Approximate values: calculated results with some random noise added.

The peak energy of the highest guest-atom jump that approximate HSE06 assigns to diffusion of the N_Si-Vac_Si complex in 4H-SiC (charge state -2, unpaired electrons: 1) is about 4.5 eV.
Using approximate HSE06, we find that the binding energy E_b for Fermi energy at the conduction band edge (energy released on pairing) for a C_Si-N_i pair in diamond cubic Si (Fd-3m, #227) is about 0.83 eV.
For R-3m Bi2Te2S(0001) on Pnma GeSe(001), the approximate r2SCAN+rVV10 with HSE06 band edges ΔE_v (film relative to the substrate) is about -0.2 eV.
At the approximate HSE06 level, the binding energy E_b for Fermi energy at the conduction band edge (energy released on pairing) for C on Ga's site next to interstitial H in wurtzite GaN (P63mc) is 3.09 eV.
Entry for Mo migration by the interstitial mechanism in ZnSe (F-43m, zinc-blende, charge +3, unpaired electrons: 3): approximate HSE06 migration energy (E_m) for three-dimensional transport = about 1.58 eV.
According to approximate HSE06, the binding energy E_b for Ti_Ga^{0} + H_i^{+} -> (Ti_Ga-H_i)^{+} (energy released on pairing) for Ti on Ga's site next to interstitial H in β-Ga2O3 (C2/m) equals about 0.3 eV.
